Wherever a method is named below, the value is a machine-learned estimate of what it would give, not a calculation or measurement. Some random noise has been added.

Property: dopant segregation energy; system: aluminum at a site normally held by Si at the Cd/Si (110) interface (remark: an idealized interface); estimated r2SCAN value: about -0.5 eV.
The table lists the estimated r2SCAN+rVV10 relaxed film-substrate work of separation for Pd (001) bonded to polar orthorhombic hafnia-type ZrO2 (110) with 8.1 atoms/nm² of oxygen in between (remark: this method failed a lab check: a work of adhesion's change between two substrates) as 1.6 J/m².
The estimated HSE06 data give the pairing energy (positive = bound) for neutral defects for a nearest-neighbor F_O–P_Al pair in theta-Al₂O₃ as about 0.66 eV.
Density functional theory with estimated HSE06 puts the pair binding energy (> 0 is attractive) for neutral defects for La on W's site next to interstitial Cr in 2H-WS2 (P63/mmc) at 1.7 eV.
Next is the W (110)-on-TiC (110) interface carrying fluorine at 6.9 atoms per nm² (remark: not checked against measurements), where estimated r2SCAN puts the impurity-modified work of separation at 1.30 J/m².
Next is interstitial iron at the interface of Ge (110) with an overlayer of EuSi2 (remark: an idealized interface), where estimated r2SCAN puts the segregation energy (final minus initial energy as the dopant leaves the semiconductor interior for the best interface site) at -4.9 eV.
Applied to a substitutional germanium atom at the boundary between Si (110) and a film of YB12 (remark: an idealized interface), estimated r2SCAN gives the segregation energy (energy change on moving the dopant from inside the semiconductor to its most stable interface site) as about 0.0 eV.
If estimated HSE06 is used for the gold interstitial added to a dopant-vacancy complex of composition Bi3V in diamond-cubic Ge (Fd-3m, no. 227) (remark: all defects neutral), the resulting stepwise interstitial binding energy is 1.95 eV.
Evaluating the relaxed work of separation for Si-ended La2SiO5 (010) covered first with a sheet density of 7.3e14 chlorine atoms per cm² and then with Au (111) (remark: this method failed a lab check: a work of adhesion's change between two substrates) with estimated r2SCAN+rVV10 gives 0.78 J/m².
The impurity-modified work of separation for Pb (001) bonded to TaN-ended ε-TaN-type TaN (11-21) with an amount of carbon equivalent to 3/4 ML in between (remark: not checked against measurements), according to estimated r2SCAN, is 1.1 J/m².
For the pairing energy (isolated defects minus complex) for neutral defects of a nearest-neighbor Sc_Sn–Nb_Sn pair in cassiterite (SnO₂), estimated HSE06 yields 2.88 eV.
Property: association energy (neutral defects, > 0 is attractive); system: a pair made of an Al-on-Si substitution and an Ag-on-Si substitution in zirconium silicate (I41/amd); estimated HSE06 value: -0.27 eV.
In the case of a Re-for-Si substitution paired with vanadium at an interstitial site in zinc-blende SiGe (ordered alloy), the complex binding energy (neutral defects, isolated defects minus complex) from estimated HSE06 is 2.46 eV.
With estimated HSE06, the Eb (neutral pair from neutral constituents, positive if bound) for the Fe-Ta pair (Fe_i–Ta_i) in ZnO (zinc monoxide) is 1.4 eV.
Going by estimated HSE06, the binding energy (positive if they attract) (between neutral defects) for an interstitial silver atom neighboring an antimony substitutional in Si should be 0.6 eV.
As for the defect in diamond-cubic Ge (Fd-3m) made by adding interstitial oxygen to the dopant-decorated vacancy AsV (remark: all defects neutral), the incremental interstitial binding energy with estimated HSE06 comes out at 1.72 eV.
The estimated r2SCAN+rVV10 value of the film-substrate work of separation (including relaxation, with the impurity remaining on the surface where it is more stable) for MoB2 (10-14) covered first with 3.2e14 sulfur atoms per square centimetre and then with RuAl (110) (remark: this method has passed no lab check, and failed one on pairs that react) is 1.9 J/m².
